BaGa₅ (P4/mmm, No. 123) by ML-DFT (r2SCAN) → imaginary part of the dielectric constant due to interband transitions at 5 eV 5.24
GaLa₅ (P4/mmm, No. 123) by ML-DFT (r2SCAN) → imaginary part of the dielectric constant due to interband transitions at 5 eV 3.91
Nb10Ni2Ir3Rh5C10 (Pmmm) by ML-DFT (r2SCAN) → imaginary part of the dielectric constant due to interband transitions at 5 eV 11.4
BaGePd₁₄Sn₃Zr₂ (C2, No. 5) by ML-DFT (r2SCAN) → imaginary part of the dielectric constant due to interband transitions at 5 eV 7.08
Au₇Ba₂GaMg₅Sr (P4/mmm, No. 123) by ML-DFT (r2SCAN) → imaginary part of the dielectric constant due to interband transitions at 5 eV 4.26
LaCo4As2 (Cmmm) by ML-DFT (r2SCAN) → imaginary part of the dielectric constant due to interband transitions at 5 eV 8.24
Co₆Fe₆Ge₆K (P6̄, No. 174) by ML-DFT (r2SCAN) → imaginary part of the dielectric constant due to interband transitions at 5 eV 7.17
Zr3Ru4In (Im-3m) by ML-DFT (r2SCAN) → imaginary part of the dielectric constant due to interband transitions at 5 eV 13.6
Al₃RuSc₂Y₃ (P6̄2m, No. 189) by ML-DFT (r2SCAN) → imaginary part of the dielectric constant due to interband transitions at 5 eV 6.86
Au₂CoNi (P4/mmm, No. 123) by ML-DFT (r2SCAN) → imaginary part of the dielectric constant due to interband transitions at 5 eV 5.46
CoGeSn (Pmc2₁, No. 26) by ML-DFT (r2SCAN) → imaginary part of the dielectric constant due to interband transitions at 5 eV 12.0
NbSnV₂ (Ama2, No. 40) by ML-DFT (r2SCAN) → imaginary part of the dielectric constant due to interband transitions at 5 eV 9.3
Ca₃Cu₃Rh₂ (Cmcm, No. 63) by ML-DFT (r2SCAN) → imaginary part of the dielectric constant due to interband transitions at 5 eV 3.90
Ni₂Te₃Y (P2₁/m, No. 11) by ML-r2SCAN+rVV10 → imaginary part of the dielectric constant due to interband transitions at 5 eV 7.64
Ni2ZnSb2 (C2/m) by ML-DFT (r2SCAN) → imaginary part of the dielectric constant due to interband transitions at 5 eV 9.7
Ag₂₂Al₃Cu₆Zn₉ (P3̄m1, No. 164) by ML-DFT (r2SCAN) → imaginary part of the dielectric constant due to interband transitions at 5 eV 3.67
Ga₆Li₅ (C2/m, No. 12) by ML-DFT (r2SCAN) → imaginary part of the dielectric constant due to interband transitions at 5 eV 4.53
CaIn₃Y₂ (P4/mmm, No. 123) by ML-DFT (r2SCAN) → imaginary part of the dielectric constant due to interband transitions at 5 eV 5.20
Au₂GaLaSn (P4/nmm, No. 129) by ML-DFT (r2SCAN) → imaginary part of the dielectric constant due to interband transitions at 5 eV 7.14
CrCuO₆Te (P2₁, No. 4) by ML-r2SCAN+U → imaginary part of the dielectric constant due to interband transitions at 5 eV 3.75
InN₂Nb₄Sb (P6̄m2, No. 187) by ML-DFT (r2SCAN) → imaginary part of the dielectric constant due to interband transitions at 5 eV 9.6
LiMnCu6 (Fm-3m) by ML-DFT (r2SCAN) → imaginary part of the dielectric constant due to interband transitions at 5 eV 5.44
Mo₂PdPt (Pmmn, No. 59) by ML-DFT (r2SCAN) → imaginary part of the dielectric constant due to interband transitions at 5 eV 10.5
CaSn₆Sr₂ (C2/m, No. 12) by ML-DFT (r2SCAN) → imaginary part of the dielectric constant due to interband transitions at 5 eV 4.93
La₂Li₅ (P6₃/mmc, No. 194) by ML-DFT (r2SCAN) → imaginary part of the dielectric constant due to interband transitions at 5 eV 2.40
CrPd₂Zr (I4/mmm, No. 139) by ML-DFT (r2SCAN) → imaginary part of the dielectric constant due to interband transitions at 5 eV 10.2
Ga₆Sc₃Y₂Zr (R3m, No. 160) by ML-DFT (r2SCAN) → imaginary part of the dielectric constant due to interband transitions at 5 eV 8.16
CoTi₂Zn (P4/mmm, No. 123) by ML-DFT (r2SCAN) → imaginary part of the dielectric constant due to interband transitions at 5 eV 8.25
Ge₄Ir₃Ni₂Y (P4̄m2, No. 115) by ML-DFT (r2SCAN) → imaginary part of the dielectric constant due to interband transitions at 5 eV 8.6
InPt₂Zr (Fm3̄m, No. 225) by ML-DFT (r2SCAN) → imaginary part of the dielectric constant due to interband transitions at 5 eV 12.3
As₂Au₂BaSr (Pnnm, No. 58) by ML-DFT (r2SCAN) → imaginary part of the dielectric constant due to interband transitions at 5 eV 6.87
CaIr₃Si₇ (R3̄c, No. 167) by ML-DFT (r2SCAN) → imaginary part of the dielectric constant due to interband transitions at 5 eV 15.5